Machine-learning estimates, not calculations

Task: estimate the surrogate r2SCAN+rVV10 result for a Nb(100) (Im-3m)/AgInTe2(001) (I-42d) junction (remark: this method failed a lab check: work of separation).
Answer: work of separation (WoS) 2.53 J m⁻²

Task: estimate the surrogate r2SCAN+rVV10 result for a BaZrN2(001) (P4/nmm)/Ag2SiS3(001) (P2_1/c) junction.
Answer: work of separation (WoS) 0.75 J m⁻²

Task: estimate the surrogate r2SCAN+rVV10 result for a Ba3SnO(111) (Pm-3m)/Sr3GaN3(0001) (P6_3/m) junction (remark: this method failed a lab check: work of separation).
Answer: work of separation (WoS) 1.44 J m⁻²

Q: What does surrogate r2SCAN+rVV10 give for a Ta(110) (Im-3m)/ScAlO3(100) (Pnma) junction (remark: this method failed a lab check: work of separation)?
A: The work of separation (WoS) is 2.22 J m⁻².

Task: estimate the surrogate r2SCAN+rVV10 result for an InGaSb2(112) (P-4m2) [zincblende (110)]/ZrSiO4(110) (I4_1/amd) junction.
Answer: work of separation (WoS) 0.42 J m⁻²

Task: estimate the surrogate r2SCAN+rVV10 result for a Ni3Ge(100) (Pm-3m)/Ba2ZnSb2(010) (Ibam) junction (remark: this method failed a lab check: work of separation).
Answer: work of separation (WoS) 2.08 J m⁻²

Q: What does surrogate r2SCAN+rVV10 give for a Sn(100) (I4_1/amd)/Ba4Ta2O9(10-10) (P6_3/m) junction (remark: this method failed a lab check: work of separation)?
A: The work of separation (WoS) is 0.49 J m⁻².

Task: estimate the surrogate r2SCAN+rVV10 result for a Ta2AlC(0001) (P6_3/mmc)/Ti(10-11) (P6_3/mmc) junction.
Answer: work of separation (WoS) 5.25 J m⁻²

Q: What does surrogate r2SCAN+rVV10 give for a CrO2(101) (P4_2/mnm)/TiO2(100) (P4_2/mnm) junction (remark: this method failed a lab check: work of separation)?
A: The work of separation (WoS) is 0.48 J m⁻².

Q: What does surrogate r2SCAN+rVV10 give for a TmMg(100) (Pm-3m)/ZrB2(11-20) (P6/mmm) junction?
A: The work of separation (WoS) is 3.45 J m⁻².

Task: estimate the surrogate r2SCAN+rVV10 result for an YPt3(100) (Pm-3m)/Fe(100) (Im-3m) junction.
Answer: work of separation (WoS) 4.91 J m⁻²

Q: What does surrogate r2SCAN+rVV10 give for a PtAl(100) (P2_13)/TaS2(0001) (P6_3/mmc) junction?
A: The work of separation (WoS) is 1.17 J m⁻².

Task: estimate the surrogate r2SCAN+rVV10 result for a Ga4GeO8(001) (C2/m)/LaCuO2(11-20) (R-3m) junction.
Answer: work of separation (WoS) 1.45 J m⁻²

Q: What does surrogate r2SCAN+rVV10 give for an Al(110) (Fm-3m)/CuGaTe2(110) (I-42d) junction (remark: this method failed a lab check: work of separation)?
A: The work of separation (WoS) is 0.81 J m⁻².

Q: What does surrogate r2SCAN+rVV10 give for a SiTe2(01-11) (P-3m1)/AgAlTe2(110) (I-42d) junction (remark: this method failed a lab check: work of separation)?
A: The work of separation (WoS) is 0.2 J m⁻².

Q: What does surrogate r2SCAN+rVV10 give for a Ni3C(11-23) (R-3c)/Dy2O2Te(102) (I4/mmm) junction (remark: this method failed a lab check: work of separation)?
A: The work of separation (WoS) is 1.64 J m⁻².

Q: What does surrogate r2SCAN+rVV10 give for Im-3m Na(110) on P-6m2 MoC(10-10)?
A: The work of separation (WoS) is 1.83 J m⁻².

Task: estimate the surrogate r2SCAN+rVV10 result for P4/mmm TiAlN2(110) [rock salt (100)] on Pm-3m SrMg(100).
Answer: work of separation (WoS) 1.3 J m⁻²

Task: estimate the surrogate r2SCAN+rVV10 result for a Co(111) (Fm-3m)/NaNO3(0001) (R-3c) junction (remark: this method failed a lab check: work of separation).
Answer: work of separation (WoS) 1.49 J m⁻²

Task: estimate the surrogate r2SCAN+rVV10 result for a GaN(0001)A (P6_3mc)/MoTe2(0001) (P6_3/mmc) junction.
Answer: work of separation (WoS) 0.54 J m⁻²

Task: estimate the surrogate r2SCAN+rVV10 result for a MgMoN2(10-10) (P6_3/mmc)/Ba5Nb4O15(0001) (P-3m1) junction.
Answer: work of separation (WoS) 1.33 J m⁻²

Q: What does surrogate r2SCAN+rVV10 give for a Li(111) (Im-3m)/CoGa3(111) (P4_2/mnm) junction?
A: The work of separation (WoS) is 1.95 J m⁻².

Task: estimate the surrogate r2SCAN+rVV10 result for an AlInN2(110) (Pmc2_1) [wurtzite (10-10)]/TlI(010) (Cmcm) junction.
Answer: work of separation (WoS) 0.85 J m⁻²

Task: estimate the surrogate r2SCAN+rVV10 result for Fm-3m Co(110) on I-42d CuGaSe2(110) (remark: this method failed a lab check: work of separation).
Answer: work of separation (WoS) 1.92 J m⁻²